Learned estimates of DFT results for materials that may not exist

compound & theory & remark & work of separation [J/m²] \\
\hline
triclinic HfZrO$_4$(001) [baddeleyite (001)] covered by NbRu(111) & ML-r2SCAN+rVV10 & this method failed a lab check & 2.53 \\
Fm-3m Cu(100) on R-3m Ba3Nb2O8(01-12) & ML-r2SCAN+rVV10 & this method failed a lab check & 0.79 \\